Crystal & Functional & Remark & eWF [eV] \\
\hline
CdMg on amorphous SiO2 & ML-r²SCAN & a learned potential made the glass; this method failed a lab check & 3.50 \\
a-HfO$_{2}$ covered by BaTi, with 7 interfacial O atoms per nm² & ML-r²SCAN & a learned potential made the glass; this method failed a lab check & 3.27 \\
Os3Y on amorphous HfO2 with 2 O/nm² between them & ML-r²SCAN & a learned potential made the glass; this method failed a lab check & 3.84 \\
a-Al$_{2}$O$_{3}$ covered by Al$_{3}$Zr, with 2 interfacial O atoms per nm² & ML-r²SCAN & a learned potential made the glass; this method failed a lab check & 3.75 \\